Approximate values from a learned model for real and hypothetical materials (not simulated directly).

We ran ML-DFT-r2SCAN on the a-SiO₂/a-HfO₂ heterostructure with a ternary oxide interlayer of 75 cation% In and 25 cation% Eu (remark: a learned potential made the glass; this method failed a lab check; the HfO2 is largely crystalline) and found that its Vt shift is -0.22 V.